Surrogate-model predictions

ML-HSE06 gives interstitial Cu next to interstitial Ni in HfO2 (Pca21) (remark: shallow levels aren't counted) a (5+/6+) thermodynamic transition level above the valence band edge of 0.59 eV.

ML-predicted HSE06 predicts that O on Si's site next to Se on Si's site in 4H-SiC (P63mc) has a binding energy (energy cost of separating the pair) for (O(Si)-Se(Si))²⁺ from O(Si)⁰ + Se(Si)²⁺ of 1.06 eV.

ML-HSE06 predicts that the complex formed by a B-for-Al substitution and a B-for-Al substitution in sapphire (alumina) (remark: shallow levels aren't counted) has a donor ionization energy (0/+) of 6.7 eV.

surrogate HSE06 gives the complex formed by an interstitial Cl atom and a S-for-N substitution in gallium nitride (GaN) a binding energy (energy cost of separating the pair) for n-type limit, EF = Ec of 0.58 eV.

ML-HSE06 gives the complex formed by a B-for-Al substitution and an Ag-for-Al substitution in aluminum nitride (AlN) a binding energy (energy cost of separating the pair) for p-type limit, EF = Ev of 0.22 eV.